Estimates for ideal, clean interfaces

| formula | theory | work of separation (WoS) [J/m2] |
|---|---|---|
| Nb2Se3 (10-1)/Ni2Si (100) interface | ML-predicted r2SCAN+rVV10 | 1.6 |